Estimated by a model fitted to DFT

Crystal & Method & Work of separation [J/m²] \\
\hline
orthorhombic PtSi (101) covered by hexagonal ZrB$_2$ (11$\bar{2}$0) & ML-predicted r²SCAN+rVV10 & 3.54 \\
I-42d AgAlSe2(110) on I41/amd ThCl4(101) & ML-predicted r²SCAN+rVV10 & 0.45 \\